At the ML-r2SCAN level, the (100) face of Ag4 La4 Si3 (space group C2/c, no. 15) shows an Ead of H using r²SCAN of -0.71 eV. At the ML-RPBE level, the (201) surface of TaV2S6 (space group C2/m) shows a DFT-RPBE adsorption energy E_ads of O of 1.23 eV. At the ML-r2SCAN level, the (311) face of Al7 Rh1 (space group Fm-3m, no. 225) shows an Ead of O using r²SCAN of -2.11 eV. At the ML-RPBE level, the (010) surface of Hf3Zr6Ge13C2 (space group Pmmm) shows a DFT-RPBE adsorption energy E_ads of N of -0.08 eV. According to an ML model of the study of adsorption in HSE06 (starting from r2SCAN+D4's structures), the (10-14) face of Bi4 Ge1 Te7 (space group P-3m1, no. 164) has an adsorption energy E_ads of CO calculated with the HSE06 hybrid functional of -0.22 eV. According to an ML model of the study of adsorption in HSE06+D4 (starting from r2SCAN's structures), the (10-10) face of Al3 C3 Dy1 (space group P63/mmc, no. 194) has a HSE06-D4 Ead of H of -0.60 eV. According to an ML model of the study of adsorption in HSE06+D4 (starting from r2SCAN's structures), the (010) face of B16 Si2 Ti9 (space group Cmcm, no. 63) has a HSE06-D4 Ead of H of -0.71 eV. At the ML-r2SCAN level, the (11-20) face of Ag8 Bi1 Ca3 (space group R3m, no. 160) shows a r2SCAN-calculated adsorption energy E_ads for CH3 of 0.41 eV. At the ML model of the study of adsorption in HSE06 (starting from r2SCAN's structures) level, the (110) face of Al8 Rh5 Sn1 Zn3 (space group Cm, no. 8) shows a HSE06 ΔE_ads(H) of -0.33 eV. At the ML model of the study of adsorption in HSE06+D4 (starting from r2SCAN's structures) level, the (001) face of Au12 C21 Fe28 Si2 (space group P-1, no. 2) shows a HSE06-D4 Ead of H of -0.38 eV. At the ML model of the study of adsorption in HSE06+D4 (starting from r2SCAN's structures) level, the (0001) face of Mg1 N2 (space group R-3m, no. 166) shows a HSE06-D4 Ead of O of 1.36 eV. According to ML-r2SCAN, the (012) surface of ScGaO3 (space group Pcca) has an Ead of F using r²SCAN of 0.62 eV. At the ML model of the study of adsorption in HSE06 (starting from r2SCAN+rVV10's structures) level, the (10-12) surface of MgNb2C3 (space group P63/mcm) shows an adsorption energy E_ads of CO calculated with the HSE06 hybrid functional of -1.74 eV. At the ML-RPBE level, the (0001) face of Sc2AlC MAX phase shows a DFT-RPBE adsorption energy E_ads of S of -3.53 eV. According to an ML model of the study of adsorption in HSE06 (starting from r2SCAN's structures), the (10-11) face of C2 Cd3 O6 (space group R-3c, no. 167) has an adsorption energy E_ads of NH3 calculated with the HSE06 hybrid functional of -0.89 eV. According to ML-RPBE, the (211) surface of Fe2TiIn (space group Fm-3m) has a DFT-RPBE adsorption energy E_ads of Cl of -1.79 eV.